A fitted model's guesses for possibly hypothetical materials

[ML-HSE06] WCrTeSe2S [P3m1, no. 156]: predicted band gap = 0.0 eV
[ML-HSE06] C10H10ClO5P [P-1, no. 2]: predicted band gap = 4.1 eV
[ML-HSE06] Nb2WMo2O14 [Cm, no. 8]: predicted band gap = 3.0 eV
[ML-GW (G₀W₀@r2SCAN)] Mg2SnGeAs4 [I-4, no. 82]: predicted band gap = 1.7 eV